an ML model of a dielectric-dependent hybrid + spin-orbit coupling gives the interface of PbHfO<sub>3</sub> with BaTiO<sub>3</sub> (substrate: AgNbO<sub>3</sub>(001)) (remark: this method failed a lab check) a valence band offset ΔE<sub>v</sub> (positive if lower in the second layer) of 0.6 eV.
ML-r²SCAN+rVV10 predicts that the MoSi<sub>2</sub>(001)/CuAlSe<sub>2</sub>(110) interface (remark: this method failed a lab check) has a separation work of 1.2 J/m^2.